Estimates, from a fitted model

Columns: ML-estimated heat conductivity [W/(m K)]; ML-estimated fusion temperature [K]; ML-estimated bulk modulus [gigapascals]; ML-estimated Young's modulus [GPa]; ML-estimated rigidity [GPa]
Tb2Co3Ga9: 17.4, 1255, 110, 155, 62
Sm3Al5O12: 8.3, 2174, 180, 262, 106
Rb3AlAs2: 0.89, 1005, 19, 20.5, 7.9
Ba5Al2P6: 1.17, 1616, 43, 62, 24.5
KSrF3: 3.16, 1372, 44, 57, 22.8
YSiPd [F-43m]: 12.4, 1820, 120, 152, 58
CaZnSiO4: 2.60, 1707, 100, 101, 38.4
PbO0.4Se0.6: 1.08, 1175, 51, 66, 25.7
Cd0.93Be0.07Se [F-43m]: 3.28, 1389, 55, 45.4, 16.9
Fe3LaO6: 4.29, 1773, 150, 153, 57
Eu3MoO6Cl3: 2.36, 1454, 90, 100, 38.7
Dy6MoTe2: 1.31, 1746, 62, 82, 31.5
InSnTe3: 0.56, 834, 29, 33.8, 12.9
La13Yb3O24 [C2]: 3.22, 2524, 120, 140, 51
Cr4GeSe3: 2.66, 1361, 68, 90, 35.4
Sr2Co0.83Fe0.17Te0.9O6 [C2/m]: 2.67, 1744, 140, 140, 55
TiFeSb: 11.9, 1583, 110, 147, 57
GaHO: 4.70, 669, 27, 45.2, 18.2
TaCo2Se2: 4.48, 1461, 69, 98, 38.1
W3Si: 35.0, 2767, 300, 413, 163
Ba2YInO5: 2.21, 2004, 100, 118, 45.3
Sb3GaS6: 1.02, 865, 28, 39.8, 16.4
Nd2BaO4: 1.71, 2291, 100, 131, 51
Ni0.21Fe0.79: 68, 1547, 140, 164, 62